Estimates, from a fitted model

Columns: ML-estimated modulus of compression [GPa]; ML-estimated formation enthalpy [eV/atom]; ML-estimated volume per atom [Å³]; ML-estimated rigidity modulus [gigapascals]
V$_{2}$SiO$_{7}$ = 45 -2.5 13.2 38
cubic CaS$_{0.95}$Se$_{0.05}$ (Fm-3m) = 62 -2.5 23 42
Ni$_{3}$Te$_{0.6}$S$_{0.4}$ = 140 -0.23 13.1 48
orthorhombic LuLa$_{7}$O$_{12}$ (I2$_{1}$2$_{1}$2$_{1}$) = 120 -3.8 17.4 49
NiH$_{4}$C$_{6}$N$_{6}$ = 16 0.17 12.7 10
Na0.54Ca0.34Co0.46Ti0.66Se2O6 = 50 -1.7 13.8 31
Fe$_{1.01}$Te$_{0.3}$Se$_{0.7}$ = 34 -0.29 20 20
NaIn(TiS3)2 = 39 -1.2 21 21
Cd$_{2}$YbP$_{2}$ = 67 -0.70 22 36
P$_{2}$Ru$_{3}$ = 240 -0.52 13.2 90
V$_{2}$ZnSe$_{4}$ = 77 -0.9 20 34
CsGeSbO$_{5}$ = 78 -1.9 16.0 43
hexagonal Au$_{0.92}$Pd$_{0.08}$Sn (P6$_{3}$/mmc) = 80 -0.20 22 22
EuZnO3 = 160 -2.5 12.0 59
Na4P24 = 22 -0.17 22 14
AlS$_{2}$ = 45 -1.1 19.7 30